Estimated by a model fitted to DFT

Within estimated hybrid DFT (HSE06), vacancy-assisted diffusion of substitutional silicon on sulfur sites in zinc-blende ZnS (2- charge state) is found to have a migration barrier of 2.87 eV.